ML estimates for real and hypothetical materials (not simulated directly)

YRhI6 (C2) was studied in ML-r²SCAN shifted to the HSE06 gap + SOC, where its optical anisotropy Δn (589 nm) equals 0.13.
Within ML-r²SCAN+U shifted to the HSE06 gap, rhombohedral Mn₃Mg₂O₈ (R3m) is found to have an optical anisotropy Δn (589 nm) of 0.23.
Within ML-r²SCAN+rVV10 shifted to the HSE06 gap, monoclinic P₁₄H₁₆Sb₂ (P2₁/c) is found to have an optical anisotropy Δn (589 nm) of 0.3.
Within ML-r²SCAN+U+rVV10 shifted to the HSE06 gap, hexagonal Nb₂CaF₁₂ (P6̄m2) is found to have an optical anisotropy Δn (589 nm) of 0.016.
monoclinic Ac₂S₃ (actinium(III) sulfide) (C2/c) was studied in ML-r²SCAN+rVV10 shifted to the HSE06 gap, where its optical anisotropy Δn (589 nm) equals 0.04.
orthorhombic Ca₂BN₂I (Pnma) was studied in ML-r²SCAN shifted to the HSE06 gap, where its optical anisotropy Δn (589 nm) equals 0.12.
rhombohedral B₂O₃ (boric oxide) (R3̄) was studied in ML-r²SCAN+rVV10 shifted to the HSE06 gap, where its optical anisotropy Δn (589 nm) equals 0.10.
monoclinic Ca₃(BO₃)₂ (tricalcium diborate) (C2/m) was studied in ML-r²SCAN shifted to the HSE06 gap, where its optical anisotropy Δn (589 nm) equals 0.08.
orthorhombic NiEr₂BaO₅ (Immm) was studied in ML-r²SCAN+U shifted to the HSE06 gap, where its optical anisotropy Δn (589 nm) equals 0.04.
Within ML-r²SCAN shifted to the HSE06 gap, K4ZnF6 (R-3c) is found to have an optical anisotropy Δn (589 nm) of 0.003.
HfTiMoO6 (P42nm) was studied in ML-r²SCAN+U shifted to the HSE06 gap, where its optical anisotropy Δn (589 nm) equals 0.18.
Within ML-r²SCAN+rVV10 shifted to the HSE06 gap, rhombohedral PbK₂GeBr₆ (R3) is found to have an optical anisotropy Δn (589 nm) of 0.04.
Within ML-r²SCAN shifted to the HSE06 gap, trigonal BiNiAcO₆ (P312) is found to have an optical anisotropy Δn (589 nm) of 0.21.
tetragonal Bi₂YO₄Cl (P4/mmm) was studied in ML-r²SCAN shifted to the HSE06 gap, where its optical anisotropy Δn (589 nm) equals 0.08.
Within ML-r²SCAN+rVV10 shifted to the HSE06 gap, monoclinic Ag₂BaGeS₄ (P2₁) is found to have an optical anisotropy Δn (589 nm) of 0.13.
Within ML-r²SCAN shifted to the HSE06 gap, triclinic VLa₃Si₆O₁₈ (P1) is found to have an optical anisotropy Δn (589 nm) of 0.04.
Within ML-r²SCAN shifted to the HSE06 gap, rhombohedral TcY₃NaO₆ (R3̄c) is found to have an optical anisotropy Δn (589 nm) of 0.17.
Within ML-r²SCAN+rVV10 shifted to the HSE06 gap, monoclinic As₂H₂Se₃S (P2₁/m) is found to have an optical anisotropy Δn (589 nm) of 0.6.
Within ML-r²SCAN+rVV10 shifted to the HSE06 gap, orthorhombic Pd₃Rb₂Se₄ (Fddd) is found to have an optical anisotropy Δn (589 nm) of 0.3.
orthorhombic Co₁₁MoO₁₆ (Pmm2) was studied in ML-r²SCAN+U shifted to the HSE06 gap, where its optical anisotropy Δn (589 nm) equals 0.18.
Within ML-r²SCAN shifted to the HSE06 gap, PbCH5SBr3 (Pm) is found to have an optical anisotropy Δn (589 nm) of 0.17.
monoclinic ordered Mg₀.₅Zn₀.₅Ni₂O₄ (C2/m) was studied in ML-r²SCAN+U shifted to the HSE06 gap, where its optical anisotropy Δn (589 nm) equals 0.3.
monoclinic Cs₃AsTe₃ (C2/m) was studied in ML-r²SCAN+rVV10 shifted to the HSE06 gap, where its optical anisotropy Δn (589 nm) equals 0.7.
Ca3Ge2Cl12 (C2/m) was studied in ML-r²SCAN shifted to the HSE06 gap + SOC, where its optical anisotropy Δn (589 nm) equals 0.03.
Within ML-r²SCAN+rVV10 shifted to the HSE06 gap, rhombohedral TiCs₂Rb₂Ge₂ (R3̄m) is found to have an optical anisotropy Δn (589 nm) of 0.9.
triclinic HfFeLi₃O₅ (P1̄) was studied in ML-r²SCAN+U shifted to the HSE06 gap, where its optical anisotropy Δn (589 nm) equals 0.12.
tetragonal Ag₂TeCl₄ (I4/m) was studied in ML-r²SCAN+rVV10 shifted to the HSE06 gap, where its optical anisotropy Δn (589 nm) equals 0.4.
Within ML-r²SCAN+rVV10 shifted to the HSE06 gap, monoclinic V₃La₃Ba₆As₈P₄ (Pc) is found to have an optical anisotropy Δn (589 nm) of 0.5.
Within ML-r²SCAN shifted to the HSE06 gap, triclinic CsSiF₅ (P1) is found to have an optical anisotropy Δn (589 nm) of 0.006.
hexagonal KPdCe₂C₄O₁₂F (P6₃/mmc) was studied in ML-r²SCAN+U shifted to the HSE06 gap, where its optical anisotropy Δn (589 nm) equals 0.18.
C11H21O2P (P-1) was studied in ML-r²SCAN+rVV10 shifted to the HSE06 gap, where its optical anisotropy Δn (589 nm) equals 0.09.
Within ML-r²SCAN shifted to the HSE06 gap, trigonal NbTiLaO₆ (P312) is found to have an optical anisotropy Δn (589 nm) of 0.12.